Output of a DFT surrogate

crystal & space group & functional & predicted band gap [eV] \\
\hline
BaSrSi2P2Ir2 & P1 & ML-r2SCAN & 0.0 \\
La3Cd3Sb3Te5S2 & C2/m & ML-r2SCAN & 0.4 \\
Ba3CoRu2O9 & P-3m1 & ML-r2SCAN+U+rVV10 & 1.0 \\
Ta2Pt7C & P-6m2 & ML-r2SCAN & 0.0 \\